Compound, Symmetry, Method, Result
Cd1 Fe1 Ga1 O4, I4̄, ML-r2SCAN meta-GGA, effective hole mass 6 m_0
KAgThSe3, Pmmm, ML-r2SCAN+rVV10, effective hole mass 1.1 m_0
As2 Fr1 O8 Sb1, P3̄, ML-r2SCAN meta-GGA, effective hole mass 5 m_0
Ba3 Ge1 Se5, Pnma, ML-r2SCAN+rVV10, effective hole mass 1.2 m_0
Cd1 Cu2 O4 Sr1, I4̄m2, ML-r2SCAN meta-GGA, effective hole mass 0.8 m_0
Ce1 O3 Pt1 Ra2 Se3, C222₁, ML-r2SCAN+U, effective hole mass 1.6 m_0
La4MgMo2O12, P-1, ML-r2SCAN+U, effective hole mass 11 m_0
MgAuTiSe3, Cm, "ML-HSE06 with spin-orbit coupling where it matters, averaged at 300 K, over all directions", average hole effective mass (HSE06) 1.0 m_0